Estimates, from a fitted model

Columns: ML-estimated direct bandgap [eV]; ML-estimated shear modulus [GPa]; ML-estimated static dielectric constant ε_s; ML-estimated mean atomic volume [Å³/atom]
Hg2In2Tl2Te3Se3, 1.07, 12.4, 22.0, 30.5
RbI0.38F0.62, 6.03, 9.4, 5.9, 31.0
Sm0.1Pr0.9C6N9, 4.67, 16.5, 6.9, 14.57
Fd-3m Mn2In1.7Yb0.3O7, 2.52, 95, 23.5, 10.69
P4mm BaTi0.93Zr0.07O3, 3.60, 75, 460, 12.97
platinum(II) bromide, 1.98, 8.7, 6.1, 27.1
AsIrSe4 (#12), 1.21, 25.6, 16.8, 22.2
Cr2Tl2SeO3, 1.44, 35.6, 28.0, 15.63
AgDySe2, 1.99, 23.8, 15.6, 24.8
ZnH3C2N3Cl2O, 5.94, 8.3, 4.67, 13.75
W2BiSrO8, 4.04, 38.8, 22.4, 14.04
Sb0.79BiIn0.15S3.06, 1.52, 18.2, 80, 24.7
Ca3SrSi2, 1.07, 24.6, 24.2, 29.1
Mn4O3, 2.13, 54, 13.7, 11.92
K3Bi2Cl9, 3.99, 7.8, 12.8, 30.4
MgPbClF3, 6.45, 23.8, 17.5, 16.21
SnIrV, 1.68, 63, 30.6, 18.33
Mg3S2O, 4.82, 60, 12.2, 15.03
Bi2H18C3Cl9O3, 4.03, 5.9, 6.5, 14.36
Sr0.54Ba0.46TiO3 (#221), 3.69, 103, 582, 12.30
Ta4Ba5Se15, 1.00, 16.5, 31.1, 27.7
Ca2FeC2, 0.92, 39.7, 17.2, 16.56
Pb0.64Ca0.36Ti0.995Mn0.005O3, 3.44, 59, 226, 12.28
HoGaO3, 5.91, 89, 14.1, 11.61